| crystal | symmetry | functional | remark | predicted band gap [eV] |
|---|---|---|---|---|
| trigonal GaVNb3LiO12 | P312, #149 | ML-HSE06 hybrid DFT | - | 3.4 |
| rhombohedral Sr4Hf3SiB8O24 | R-3, #148 | ML-HSE06 hybrid DFT | - | 7.0 |
| monoclinic Nb3PtAg3Na9O16 | C2, #5 | ML-HSE06 hybrid DFT | - | 1.0 |
| BeSe | P63mc | an ML model of an optimally tuned hybrid with spin-orbit coupling | - | 4.4 |
| orthorhombic MgLa3BaAs3SeS | Cmcm, #63 | ML-HSE06 hybrid DFT | - | 0.8 |
| rhombohedral ScYb7K8O16 | R-3c, #167 | ML-HSE06 hybrid DFT | - | 4.5 |
| orthorhombic potassium selenide (K2Se) | Pnma, #62 | ML-HSE06 hybrid DFT | - | 3.0 |
| hexagonal PrBrCl2 | P63/m, #176 | ML-HSE06 hybrid DFT | 4f levels left out | 5.1 |
| triclinic C16H14N2O3S2 | P-1, #2 | ML-HSE06 hybrid DFT | - | 3.2 |
| tetragonal Si3H4 | I-42d, #122 | ML-HSE06 hybrid DFT | - | 3.4 |
| orthorhombic YLa2Na3O6 | Fddd, #70 | ML-HSE06 hybrid DFT | - | 5.2 |
| LaSb9As | P4/nmm | ML-HSE06 hybrid DFT | - | 0.0 |
| monoclinic Pd3Ca2O8 | C2/m, #12 | ML-HSE06 hybrid DFT | - | 2.7 |
| monoclinic Al8AuLi16Si7O32 | C2, #5 | ML-HSE06 hybrid DFT | - | 2.0 |
| monoclinic AlGa7Sr4O16 | Pm, #6 | ML-HSE06 hybrid DFT | - | 4.8 |
| monoclinic ZnSr3Te4 | P21, #4 | ML-HSE06+D3 | - | 2.3 |